Surrogate-model predictions

When the +2 state of Pt in interstitial configuration in YOF (R-3m) (rhombohedral) is calculated with ML-r2SCAN, the migration barrier is 1.99 eV.
When interstitial As atoms in the -1 charge state in 4H-SiC is calculated with ML-estimated r2SCAN, the migration enthalpy is 1.61 eV.
When Sb_Si–V_Si pair [-2] in Si (Fd-3m) (diamond-cubic) is calculated with ML-estimated r2SCAN, the activation energy for migration is 1.33 eV.
We ran surrogate r2SCAN on mobile interstitial F with charge +1 in ZnS (F-43m) (zinc-blende) and found that its long-range migration barrier is 1.43 eV.
When the -2 state of C on the Mg site paired with a Mg vacancy in MgO (Fm-3m) (rock-salt) is calculated with surrogate HSE06, the migration barrier is 3 eV.
When N_i in the -1 charge state in HfSiO4 (I41/amd) (zircon-type) is calculated with ML-predicted r2SCAN, the rate-limiting migration barrier is 1.27 eV.
We ran surrogate DFT-HSE06 on interstitial vanadium diffusion in monoclinic HfO$_2$ (q=+3) and found that its migration barrier is 2.64 eV.
When interstitial P diffusion in ZnTe (F-43m) (zinc-blende, charge 0) is calculated with ML-predicted r2SCAN, the diffusion barrier is 0.5 eV.
We ran ML-predicted r2SCAN on migration of interstitial arsenic in La2O3 (P-3m1) (hexagonal, charge +1) and found that its long-range migration barrier is 1.06 eV.
We ran ML-predicted r2SCAN on the Ca_Si-V_Si pair in NiSi (orthorhombic) and found that its hopping barrier for long-range diffusion is 1.87 eV.
We ran ML-HSE06 on migration of interstitial nitrogen in ZnO (P63mc) (wurtzite, charge -3) and found that its long-range migration barrier is 1.74 eV.
When F(Mo) diffusing via V(Mo) in Mo (bcc) is calculated with estimated r2SCAN, the kinetic barrier to long-range diffusion is 1.2 eV.
When diffusing Ge interstitials in the +4 charge state in garnet Y3Al5O12 is calculated with surrogate r2SCAN, the migration enthalpy is 1.43 eV.
When Cu migration by the vacancy mechanism in ZnSe (F-43m) (zinc-blende, on Zn's site, paired with a vacancy of Zn, charge -1) is calculated with ML-estimated r2SCAN, the activation energy for migration is 1.42 eV.
When Ru(i) [+2] in BeO (wurtzite) is calculated with ML-estimated HSE06, the activation energy for migration is 2.53 eV.
When C_As with a neighbouring V_As with charge 0 in GaAs (F-43m) (zinc-blende) is calculated with estimated r2SCAN, the migration energy is 2.54 eV.
When the +1 state of Re in interstitial configuration in β-Ga2O3 is calculated with estimated HSE06, the migration enthalpy is 1.32 eV.
When the 0 state of mobile interstitial Cu in GeO2 (P3121) (α-quartz) is calculated with ML-predicted r2SCAN, the rate-limiting migration barrier is 0.27 eV.
We ran surrogate HSE06 on Mn atom at an interstitial site carrying total charge +3 in rutile TiO2 and found that its migration enthalpy is 1.19 eV.
When the interstitial Ge atom carrying total charge +1 in zinc-blende GaP is calculated with surrogate HSE06, the kinetic barrier to long-range diffusion is 0.9 eV.
When C migration by the interstitial mechanism in SiGe (F-43m) (ordered zinc-blende, charge -1) is calculated with ML-predicted r2SCAN, the hopping barrier for long-range diffusion is 0.78 eV.
We ran ML-estimated HSE06 on migration of interstitial calcium in Sc2O3 (Ia-3) (bixbyite, charge +2) and found that its long-range migration barrier is 1.84 eV.
We ran ML-predicted r2SCAN on the +1 state of Sb in interstitial configuration in Al2O3 (corundum) and found that its migration barrier is 1.98 eV.
When the Zr interstitial carrying total charge +2 in rutile SnO2 is calculated with surrogate r2SCAN, the migration barrier is 1.51 eV.
When the -2 state of C_Te bound to a nearest-neighbour Te vacancy in CdTe (F-43m) (zinc-blende) is calculated with ML-estimated r2SCAN, the hopping barrier for long-range diffusion is 1.83 eV.
We ran surrogate HSE06 on migration of interstitial Ru in BN (F-43m) (zinc-blende, charge 0) and found that its diffusion barrier is 1.65 eV.
We ran estimated r2SCAN on the +1 state of P on Ge moving with a neighbouring V_Ge in germanium and found that its migration barrier is 1.63 eV.
When O migration by the interstitial mechanism in C (Fd-3m) (diamond-cubic, charge 0) is calculated with ML-predicted r2SCAN, the migration barrier is 3.29 eV.
We ran ML-estimated HSE06 on Be(i) in charge state +2 in zinc-blende AlAs and found that its migration enthalpy is 0.5 eV.
When Ta in interstitial configuration with charge +5 in YF3 (Pnma) (orthorhombic) is calculated with surrogate r2SCAN, the energy barrier for diffusion (excluding formation) is 2.4 eV.
We ran ML-estimated HSE06 on Ti substituting Ga and migrating via a Ga vacancy carrying total charge +2 in GaSb (zinc-blende) and found that its migration barrier is 1.71 eV.
When Ag migration by the vacancy mechanism in NiSi2 (Fm-3m) (fluorite-type, on Si's site, paired with a vacancy of Si) is calculated with ML-predicted r2SCAN, the long-range migration barrier is 1.79 eV.